Compound & Space group & Functional & Mean electron effective mass [m_e] \\
\hline
NaCa2MnN4 & Pmn21 & ML-r²SCAN & 3.1 \\
ErYAl$_2$O$_6$ & Pmc2$_1$, #26 & ML-r²SCAN & 1.39 \\
PrV2O6(IO3) & Pbcm & ML-r²SCAN & 5.4 \\
K9FeRuS7 & P-1 & ML-r2SCAN+rVV10 & 17.6 \\
Suzuki phase Li$_6$MgF$_8$ & - & ML-r²SCAN & 0.68 \\
C$_{22}$H$_{30}$MgN$_4$O$_{12}$ & P-1, #2 & ML-r2SCAN+rVV10 & 9.4 \\
MnSbO4 & P2/c & ML-r²SCAN & 1.87 \\
Mg$_6$Te$_5$S & C2/m, #12 & ML-r2SCAN+rVV10 & 0.31 \\
CsPb$_2$I$_5$ & P6$_3$/m, #176 & ML-r2SCAN+rVV10 & 0.51 \\
NaZrGa2Si2RhO11 & C2/c & ML-r²SCAN & 3.3 \\
K$_4$SrZnCdNiF$_{12}$ & P1, #1 & ML-r²SCAN & 0.69 \\
Ca3La2UP6 & C2/m & ML-r2SCAN+rVV10 & 11.4 \\
HgC$_4$N$_2$H$_4$Cl$_2$ & Imma, #74 & ML-r2SCAN+rVV10 & 2.04 \\
K$_2$RbCa$_2$Cl$_7$ & I4/mmm, #139 & ML-r2SCAN+rVV10 & 0.49 \\
BaY4MgBeO9 & P-1 & ML-r2SCAN+rVV10 & 1.17 \\
Ba$_6$H$_{20}$N$_2$O$_9$Pt & P-1, #2 & ML-r2SCAN+rVV10 & 1.25 \\
RbSb(AsO$_4$)$_2$ & P-3, #147 & ML-r²SCAN & 0.64 \\
V$_2$MoSe$_4$S$_2$ & Amm2, #38 & ML-r2SCAN+rVV10 & 1.62 \\
SrCaLa$_2$O$_5$ & C2/m, #12 & ML-r²SCAN & 0.90 \\
Be$_3$Zn$_2$Sn$_5$As$_{10}$ & P2$_1$, #4 & ML-r2SCAN+rVV10 & 0.169 \\
KLi$_2$AsSe$_4$ & Immm, #71 & ML-r²SCAN & 0.52 \\
In$_2$GeTe & I-42d, #122 & ML-r2SCAN+rVV10 & 0.050 \\
Cs$_2$TlCrF$_6$ & Fm-3m, #225 & ML-r2SCAN+U & 5.5 \\
Ba2AsBr & Imma & ML-r2SCAN+rVV10 & 0.45 \\